MoSc₈Si₇O₂₈ in Cm, monoclinic | ML-r²SCAN | B0: 170 GPa
melt-quenched amorphous Bi₀.₇₄Nb₀.₁₆W₀.₁O₁.₈₁ | ML-r²SCAN+rVV10 (remark: a learned potential made the glass) | energy of formation ΔEf: -1.8 eV/atom
Dy2O3 in C2/m | ML-r²SCAN | mean linear CTE at 300 K: 8 ppm/°C
kesterite SnCdAg₂Se₄, point defect Se_Sn | ML-r²SCAN+rVV10 with HSE06 band edges (remark: further charges may be stable) | transition level ε(+1/0) measured from the VBM: 0.2 eV
GdSr₂SbO₆ in P2₁/c, monoclinic | ML-r²SCAN | CBM effective mass: 0.6 m₀
SnHf₂Rb₃Cs₃O₉ in P3̄, trigonal, 300 K | ML-r²SCAN | lattice thermal conductivity without isotope scattering: 1.2 W m-1 K-1
FeNiB2 in Pmma, (013) surface | ML-RPBE | DFT-RPBE adsorption energy E_ads of H: -0.3 eV
Pt3Tl on amorphous HfO2 | ML-r²SCAN (remark: a learned potential made the glass; this method failed a lab check) | WF_eff: 4.7 eV
amorphous SiO2/HfO2 with an oxide layer of 75% Nd and 25% Al | ML-r²SCAN (remark: a learned potential made the glass; this method failed a lab check; the HfO2 is largely crystalline) | ΔVt: -0.46 V
InₓGa₁₋ₓN (x = 0.25)/InₓAl₁₋ₓN (x = 0.375) heterojunction grown on GaN(101̄0) | ML-HSE06 + spin-orbit coupling (remark: this method failed a lab check) | band offset VBM(In₀.₂₅Ga₀.₇₅N) − VBM(In₀.₃₇₅Al₀.₆₂₅N): 0.2 eV
a-SiO₂/(Sr,Pr)Ox/a-HfO₂ (Sr:Pr = 75:25 in the interlayer) | ML-r²SCAN (remark: a learned potential made the glass; this method failed a lab check; the HfO2 is largely crystalline) | ΔVt: -1.05 V
barium chromium oxide (BaCrO₄) in P2₁/c, monoclinic, 300 K | ML-r²SCAN | lattice thermal conductivity without isotope scattering: 1.1 W m-1 K-1
AsZnRuO₅ in P2₁/c, monoclinic | ML-r²SCAN+U | CBM effective mass: 6 m₀
Ag₂CaBa₂Sb₄Te₁₀ (0 1 0) in Cmc2₁, orthorhombic | ML-r²SCAN | surface formation energy: 0.3 J m-2
yttrium silver selenide (YAgSe₂) in P4̄2₁m, tetragonal, point defect F_Se | ML-HSE06 (remark: further charges may be stable) | transition level ε(+1/0) measured from the VBM: 1.8 eV
Fe in Fm-3m, dilute Se solute | ML-r²SCAN | solution energy E_sol (elemental solute reference): 1.0 eV